Estimated by a model fitted to DFT

Pm-3m RuAl (100)/Pmmn Cu₃Sn (021) stack by ML-estimated r2SCAN+rVV10 => ideal work of separation 3.89 J m⁻²
I4/mmm Sr4P2O(001) on Aea2 Si2CN4(100) by ML-estimated r2SCAN+rVV10 => ideal work of separation 1.15 J m⁻²
Im-3m Cr(110) on Fm-3m HfO2(111) by ML-estimated r2SCAN+rVV10 (remark: this method failed a lab check: work of separation) => ideal work of separation 1.76 J m⁻²
Im-3m Mo (110)/C2/c LaNbO₄ (010) stack by ML-estimated r2SCAN+rVV10 (remark: this method failed a lab check: work of separation) => ideal work of separation 1.35 J m⁻²
Pm-3m LiTl (110)/F-43m GaN (110) stack by ML-estimated r2SCAN+rVV10 (remark: this method failed a lab check: work of separation) => ideal work of separation 1.42 J m⁻²
P2₁2₁2₁ BaSiO₃ (001)/I-42d AgGaSe₂ (101) stack by ML-estimated r2SCAN+rVV10 => ideal work of separation 0.46 J m⁻²
Fm-3m Ni (100)/Pm-3n Mo₃Si (100) stack by ML-estimated r2SCAN+rVV10 => ideal work of separation 5.23 J m⁻²
Fm-3m Au (100)/Pnma CuSbS₂ (001) stack by ML-estimated r2SCAN+rVV10 (remark: this method failed a lab check: work of separation) => ideal work of separation 1.16 J m⁻²
P3₁21 IrGe₄ (10-11)/C2/c LuNbO₄ (110) stack by ML-estimated r2SCAN+rVV10 (remark: this method failed a lab check: work of separation) => ideal work of separation 0.94 J m⁻²
P-3m1 Ag₂F (10-10)/R-3m NaScO₂ (10-14) stack by ML-estimated r2SCAN+rVV10 (remark: this method failed a lab check: work of separation) => ideal work of separation 0.94 J m⁻²
I4₁/amd HfSiO₄ (101)/F-43m BeSe (110) stack by ML-estimated r2SCAN+rVV10 => ideal work of separation 1.06 J m⁻²
P2/c YTaO₄ (010)/R-3m RbHoS₂ (0001) stack by ML-estimated r2SCAN+rVV10 => ideal work of separation 0.21 J m⁻²
Fm-3m ThP (100)/F-43m AlP (110) stack by ML-estimated r2SCAN+rVV10 (remark: this method failed a lab check: work of separation) => ideal work of separation 0.96 J m⁻²
P6₄22 TaSi₂ (10-10)/Cmcm TaB (010) stack by ML-estimated r2SCAN+rVV10 => ideal work of separation 4.69 J m⁻²
Pm-3n Nb₃Sn (100)/I4/mmm Sr₄As₂O (001) stack by ML-estimated r2SCAN+rVV10 (remark: this method failed a lab check: work of separation) => ideal work of separation 1.41 J m⁻²
Cmcm Pd3Te2(110) on Pm-3m LaSn3(100) by ML-estimated r2SCAN+rVV10 => ideal work of separation 1.89 J m⁻²